Rough figures, taken from calculations and perturbed at random

compound & space group & system & theory & remark & result \\
\hline
monoclinic HfO2 & - & Zr_Hf-V_Hf complex & approximate HSE06 & Zr_Hf–v_Hf(-4) may not be converged; v_Hf(-4) may not be converged & binding energy (positive if they attract) (Zr_Hf(0) + v_Hf(-4) → Zr_Hf–v_Hf(-4)) 0.12 eV \\
wurtzite GaN & - & interstitial F immediately neighbouring substitutional In on the Ga site & approximate HSE06 & In_Ga–F_i can rearrange into a lower defect; F_i can rearrange into a lower defect & binding energy when E_F lies at the conduction band's bottom 0.45 eV \\
α-Al2O3 & - & Cl at a site normally held by O with C on the Al sublattice as its nearest neighbour & approximate HSE06 & C_Al–Cl_O can rearrange into a lower defect & binding energy (positive if they attract) (between neutral defects) 5.2 eV \\
4H-SiC & P63mc & F on C's site next to Ga on Si's site & approximate HSE06 & - & binding energy with pair and constituents neutral 3.93 eV \\
α-quartz GeO2 & - & substitutional fluorine on the oxygen sublattice paired with substitutional hafnium on the germanium sublattice & approximate HSE06 & - & defect-pair binding energy for F_O(+1) + Hf_Ge(0) → F_O–Hf_Ge(+1) 0.81 eV \\
monoclinic Ga2O3 & - & C_O substitution next to substitutional iron on the gallium sublattice & approximate HSE06 & - & binding energy for C_O(-1) + Fe_Ga(0) → C_O–Fe_Ga(-1) 0.39 eV \\
crystalline InGaZnO4, with Ga and Zn ordered in rows & - & Hf_In-Li_Zn pair & approximate HSE06 & - & binding energy evaluated at the conduction band's bottom 0.48 eV \\
HfSiO4 & I41/amd & empty Si lattice site with a single F atom replacing O as its nearest neighbour & approximate HSE06 & the host may rearrange around F_O–v_Si(0); F_O–v_Si can rearrange into a lower defect; v_Si(0) can rearrange into a lower defect; v_Si can rearrange into a lower defect & binding energy (positive if they attract) (between neutral defects) 5.98 eV \\